Every entry in this file is a machine-learned estimate of what the listed functional would return, not a calculated or measured result. Some random noise has been added.

Based on surrogate r²SCAN, the work of separation (relaxed separated slabs minus the joined interface, per unit area, with the impurity on its preferred side) for the Ru(0001)/PdCoO2(01-12) boundary decorated with an amount of Cl equivalent to 0.42 ML (remark: not checked against measurements) is estimated at 0.35 J/m^2.
Entry for the Al3Sc(111)/VSi-terminated V3Si(001) junction incorporating 2.3e14 Cl atoms per square centimetre (remark: not checked against measurements): surrogate r²SCAN relaxed work of adhesion = 1.3 J/m^2.
The impurity-modified work of separation that surrogate r²SCAN assigns to the interface between La(111) and B-terminated Ta2B(001) containing a sheet density of 1.0e15 Mn atoms per cm² (remark: not checked against measurements) is 3.4 J/m^2.
Going by surrogate r²SCAN, the work of separation after relaxation for the Os(0001)/ε-TaN-structured TaN(10-11) interface with 8.1 atoms/nm² of O (remark: not checked against measurements) should be about 1.01 J/m^2.
Surrogate r²SCAN+rVV10 puts the work of separation (relaxed separated slabs minus the joined interface, per unit area, with the impurity on its preferred side) for the Bi(0001)/baddeleyite-structured ZrO2(001) junction incorporating a sheet density of 3.7e14 S atoms per cm² (remark: this method failed a lab check: a work of adhesion's change between two substrates) at 0.4 J/m^2.
Our surrogate r²SCAN estimate of the work of separation for Ir(111) bonded to YF3(111) with 7.6 atoms/nm² of Si in between (remark: not checked against measurements) is 0.46 J/m^2.
For a layer of Au(001) on a substrate of Pd2Si(0001) with O impurities at 8.3e14 cm⁻² sandwiched between them (remark: not checked against measurements), we find the surrogate r²SCAN work of separation (relaxed, with the impurity staying on whichever surface gives the lower energy) to be 0.4 J/m^2.
What does surrogate r²SCAN+rVV10 give for the relaxed separation work (lower of the values for leaving the impurity on the film or on the substrate) of Au(001) on IrO2(101) with 13.3 atoms of Mg per square nanometre where the two meet (remark: this method has passed no lab check, and failed one on pairs that react)? 3.3 J/m^2.
The surrogate r²SCAN+rVV10 value of the relaxed separation work for La(111) bonded to TiN(001) with 5.6 atoms of Cl per square nanometre in between (remark: this method has passed no lab check, and failed one on pairs that react) is 0.80 J/m^2.
For a system consisting of an interface holding H impurities at 2.5e14 cm⁻² between Tl(0001) and SnO2-terminated BaSnO3(001) (remark: this method failed a lab check: a work of adhesion's change between two substrates), the surrogate r²SCAN+rVV10 impurity-modified work of separation is 0.72 J/m^2.
The relaxed interfacial work of separation for a layer of Au(001) on a substrate of Y2SiO5(-111) with N at 0.55 monolayer coverage sandwiched between them (remark: not checked against measurements), according to surrogate r²SCAN, is 0.05 J/m^2.
Evaluating the relaxed work of separation (impurity left on the energetically preferred surface) for the Ni(001)/Y2SiO5(-111) junction incorporating F at a dose of 1.3e15 cm^-2 (remark: not checked against measurements) with surrogate r²SCAN gives 1.2 J/m^2.
